Machine-learning estimates for known or invented materials (not calculations).

trigonal Nb₇InP₄ (space group P3̄1m) was studied in ML-r²SCAN, where its mean linear CTE at 300 K equals 7.9 ppm/K.
Within ML-r2SCAN, quasi-harmonic to first order, ZnMoN2 (space group P63/mmc) is found to have a r²SCAN orientation-averaged coefficient of linear thermal expansion at 300 K of 7.7 ppm/K.
RbC9 (space group P63/mmc) was studied in ML-r2SCAN, quasi-harmonic to first order, where its r²SCAN orientation-averaged coefficient of linear thermal expansion at 300 K equals 12.0 ppm/K.
rhombohedral YTiAs₂ (space group R3̄m) was studied in ML-r2SCAN, quasi-harmonic to first order, where its r²SCAN orientation-averaged coefficient of linear thermal expansion at 300 K equals 10.6 ppm/K.
Y6RuSn2 (space group P-62m) was studied in ML-r2SCAN, quasi-harmonic to first order, where its r²SCAN orientation-averaged coefficient of linear thermal expansion at 300 K equals 11.1 ppm/K.
Within ML-r2SCAN, quasi-harmonic to first order, cubic YMgPd₄ (space group F4̄3m) is found to have a r²SCAN orientation-averaged coefficient of linear thermal expansion at 300 K of 13.1 ppm/K.
Within ML-r2SCAN, quasi-harmonic to first order, orthorhombic CuPt (space group Imma) is found to have a r²SCAN orientation-averaged coefficient of linear thermal expansion at 300 K of 11.4 ppm/K.
Within ML-r²SCAN, hexagonal Co₃Pd (space group P6₃22) is found to have a mean linear CTE at 300 K of 12.9 ppm/K.
Within ML-r2SCAN, quasi-harmonic to first order, CaSiO3 (space group C2/c) is found to have a r²SCAN orientation-averaged coefficient of linear thermal expansion at 300 K of 12.4 ppm/K.
rhombohedral CuMnO₃ (space group R3̄) was studied in ML-r²SCAN, where its mean linear CTE at 300 K equals 8.1 ppm/K.
hexagonal Gd₂MnCl (space group P6₃/mmc) was studied in ML-r2SCAN, quasi-harmonic to first order, where its r²SCAN orientation-averaged coefficient of linear thermal expansion at 300 K equals 16.6 ppm/K.
Within ML-r2SCAN, quasi-harmonic to first order, BaNiP (space group P63/mmc) is found to have a r²SCAN orientation-averaged coefficient of linear thermal expansion at 300 K of 13.6 ppm/K.
cubic ScInRh₂O₆ (space group P4̄3m) was studied in ML-r²SCAN, where its mean linear CTE at 300 K equals 5.6 ppm/K.
tetragonal Ti₄W₈Au₃ (space group I4/mmm) was studied in ML-r2SCAN, quasi-harmonic to first order, where its r²SCAN orientation-averaged coefficient of linear thermal expansion at 300 K equals 6.7 ppm/K.
cubic Y₃InN (space group Pm3̄m) was studied in ML-r2SCAN, quasi-harmonic to first order, where its r²SCAN orientation-averaged coefficient of linear thermal expansion at 300 K equals 8.7 ppm/K.
tetragonal La₂MgRuC (space group P4/mmm) was studied in ML-r²SCAN, where its mean linear CTE at 300 K equals 8.4 ppm/K.